crystal	space group	theory	result
CsF4NbO	C2	ML-r2SCAN meta-GGA	electronic permittivity by r2SCAN 2.42
As2KPZn4	P4/mmm	ML-r2SCAN meta-GGA	electronic permittivity by r2SCAN 9.9
CaO5SrTe	C2/c	ML-HSE06 hybrid DFT	electronic permittivity 3.14
Ba2Ge3S4Se5	P21/c	ML-r2SCAN meta-GGA	electronic permittivity by r2SCAN 5.81
Li5Ni2O10RuSc2	C2	ML-r²SCAN+U and HSE06	electronic permittivity 4.52
LiCu4Ga15As10S10	P-4	ML-r2SCAN meta-GGA	electronic permittivity by r2SCAN 9.5
potassium metathioborate	P21	ML-r2SCAN meta-GGA	electronic permittivity 3.45
CGeO9SrTi2	P-1	ML-HSE06 hybrid DFT	electronic permittivity 3.66
Cu2Hg3Na4P2S10	P21/c	ML-r²SCAN and r²SCAN+rVV10	electronic permittivity 5.75
AgNaO3Zr	C2/m	ML-HSE06 hybrid DFT	electronic permittivity 3.94
K2NaMnO4	Fddd	ML-r2SCAN meta-GGA	electronic permittivity by r2SCAN 2.95
Ba2Co(SeO3)2I2	Fdd2	ML-HSE06 hybrid DFT	electronic permittivity 3.62
cesium tungstate	Pnma	ML-HSE06 hybrid DFT	electronic permittivity 2.59
AcAlO6SiSr	F-43m	ML-PBE0	electronic permittivity 3.71
F12P4Pd	I-43m	ML-HSE06 hybrid DFT	electronic permittivity 2.13
LiNaS	Pnma	ML-HSE06, on the structure from r²SCAN+rVV10	electronic permittivity in HSE06 3.57
LiMgSSi	R-3m	ML-HSE06 hybrid DFT	electronic permittivity 6.34
NaTe2Tm	P63/m	ML-r2SCAN meta-GGA	electronic permittivity 6.44
In3PS3	C2	ML-r²SCAN and r²SCAN+rVV10	electronic permittivity 6.48
ordered Cs0.5Na0.5LaO2	P4/mmm	ML-r2SCAN meta-GGA	electronic permittivity by r2SCAN 3.74
F2O7Sb2Tl2	P3	ML-r2SCAN meta-GGA	electronic permittivity 4.73
ordered LiMg0.5Hg0.375Zn0.125Sb	P-4	ML-HSE06, on the structure from r²SCAN	electronic permittivity in HSE06 10.9
KTaO3	R3m	ML-r2SCAN meta-GGA	electronic permittivity 4.64
BiIn3LiRb3Te8	I4/mcm	ML-r2SCAN meta-GGA	electronic permittivity 7.79
AlN2	P-6m2	ML-r2SCAN meta-GGA	electronic permittivity by r2SCAN 5.67
CuIn3O8	R-3	ML-r2SCAN meta-GGA	electronic permittivity by r2SCAN 8.1
ZnAlGaSe4	I-4	ML-HSE06 hybrid DFT	electronic permittivity 6.01
Ca2O8SeTe	P-1	ML-r2SCAN meta-GGA	electronic permittivity 3.21
H4LiO8PS	P21	ML-HSE06 hybrid DFT	electronic permittivity 2.23
O6RuSrYZn	Pc	ML-HSE06, on the structure from r²SCAN	electronic permittivity 5.22
Ca6O11Ta2	P1	ML-r2SCAN meta-GGA	electronic permittivity 3.66
CeLi8O6	R-3	ML-r2SCAN meta-GGA	electronic permittivity 3.37